crystal, symmetry, case, functional, remark, result
amorphous 65.8SiO2-25.5La2O3-8.7Ta2O5 (mol%), -, -, ML-r2SCAN meta-GGA, a learned potential made the glass, estimated gap with tail states 4.3 eV
monoclinic CdSiAsP, Cc, Al_{Si} center, ML-DD-RSH-CAM, further charges may be stable, transition level above valence band (+1/0) 0.0 eV
a-Zr8Se68Te24, -, -, ML-r2SCAN with HSE06's shift, a learned potential made the glass; this method failed a lab check, estimated Tauc gap 1.0 eV
tetragonal BeFe2O4 (beryllium ferrite), P4_122, "V_{O} (q = 0) center, O-rich conditions", ML-r2SCAN+U, -, formation energy 4.0 eV
tetragonal LiYAlAsN4, I-4, -, ML-r2SCAN meta-GGA, -, estimated band gap 3.7 eV
PdSi contact on β-Ga2O3(100), -, -, ML-r2SCAN with HSE06 band edges, this method failed a lab check, electron barrier 0.4 eV
ZnAlYOCl6, Pnma, (101) surface, ML-r2SCAN+rVV10, -, surface energy 0.2 J/m²
orthorhombic ZnAs2Cl2, P2_12_12_1, -, ML-r2SCAN meta-GGA, -, electronic permittivity 4.9
"amorphous SiO2/HfO2 with a mixed-oxide dipole layer (75% Ti, 25% Gd)", -, -, ML-r2SCAN meta-GGA, a learned potential made the glass; this method failed a lab check; the HfO2 is largely crystalline, threshold shift -0.14 V
amorphous Sb60As6Se34, -, -, ML-r2SCAN+rVV10, a learned potential made the glass, Young's modulus 26 GPa
Ta3InS, Pm-3m, "In and Ta on each other's sites, charge: 0", ML-r2SCAN+rVV10, -, energy to exchange two nearby atoms 1.8 eV
hexagonal ScS (scandium monosulfide), P6_3/mmc, (10-10) surface plane, ML-r2SCAN meta-GGA, -, work function 3.4 eV
monoclinic YScO2(O2), P2/c, -, ML-r2SCAN meta-GGA, -, electron effective mass 1.9 electron masses
monoclinic Sc2SnO5, P2_1/c, -, ML-r2SCAN meta-GGA, -, bulk modulus 168 GPa
Si0.125Ge0.875/Si0.15625Ge0.84375 heterojunction (substrate: Ge(110)), -, -, ML-HSE06 with spin–orbit coupling, this method failed a lab check, hole barrier from the first layer into the second 0.0 eV
rhombohedral CaY2Zn9, R-3m, -, ML-r2SCAN meta-GGA, -, plasma frequency 4.6 eV
orthorhombic CsK2EuMg2Sb3, Pmc2_1, -, ML-HSE06 hybrid DFT, -, estimated band gap 1.0 eV
monoclinic Ni2RhHfTaO8, C2, (100) surface plane, ML-r2SCAN meta-GGA, -, ionization energy 5.1 eV
tetragonal YSi2(001) on cubic K2PdCl6(111), -, -, ML-r2SCAN+rVV10 with HSE06 band edges, this method failed a lab check, electron barrier 0.4 eV
wurtz-stannite Cu2HgSiSe4, -, P_{Si} center, ML-r2SCAN with HSE06 band edges, further charges may be stable, transition level above valence band (+1/0) 1.0 eV
tetragonal Y2Cu2Ag, P4/mbm, -, ML-GGA-PBEsol, -, phonon-limited resistivity at 300 K 39 μΩ cm
monoclinic La2CdZnTi2O9, P2_1/c, -, ML-HSE06 hybrid DFT, -, electronic permittivity 4.9
tetragonal Ba4Ta6O13, P4/mbm, -, ML-r2SCAN meta-GGA, -, shear modulus 109 GPa
monolayer SnO on a Ta2Se electrode, -, -, ML-r2SCAN+rVV10, -, unrelaxed work of separation 0.2 J/m²
rhombohedral Cs10K5Ag3Se2SO6, R3, -, ML-r2SCAN+rVV10, -, formation energy -1.2 eV per atom
amorphous 26.6Ga2O3-50.6GeO2-22.8TeO2 (mol%), -, -, ML-r2SCAN meta-GGA, a learned potential made the glass, static dielectric constant 10
Ho2Ga3Si, P6/mmm, -, ML-r2SCAN meta-GGA, 4f levels left out, estimated band gap 0.0 eV
triclinic Y11BeW12O48, P1, -, ML-r2SCAN+U, -, hole mass 13 m_e
orthorhombic ZnAu3Bi4, Pmm2, -, ML-r2SCAN meta-GGA, -, plasma frequency 6.0 eV
tetragonal NaLiInGaO4, P-4m2, -, ML-r2SCAN+U, -, shear modulus 48 GPa
monoclinic CuPS2, C2/c, -, ML-r2SCAN meta-GGA, -, electronic permittivity by r2SCAN 7.5
triclinic Ni8GeGa7, P-1, -, ML-r2SCAN meta-GGA, -, plasma frequency 4.6 eV